Machine-learning estimates, not calculations

- Mg (0001) coating on rock salt-type ZrN (001): estimated r2SCAN+rVV10 (remark: this method has passed no lab check, and failed one on pairs that react) ideal work of separation 1.29 J/m^2
- cubic NaBr (100) on a tetragonal ZnGa₂Te₄ (100) substrate: estimated r2SCAN+rVV10 ideal work of separation 0.15 J/m^2
- cubic VIr₃ (110) on a tetragonal SnO₂ (110) substrate: estimated r2SCAN+rVV10 (remark: this method failed a lab check: work of separation) ideal work of separation 1.98 J/m^2
- cubic MgCu₂ (100) on a cubic RuSi (110) substrate: estimated r2SCAN+rVV10 (remark: this method failed a lab check: work of separation) ideal work of separation 3.05 J/m^2